crystal, theory, remark, formation energy [eV/atom]
amorphous Ta₀.₆₅Al₀.₃₅O₁.₇₈N₀.₂₄, ML-r2SCAN+rVV10, a learned potential made the glass, -2.85
amorphous Ta67Te23P10 oxide, ML-r2SCAN+rVV10, a learned potential made the glass, -2.56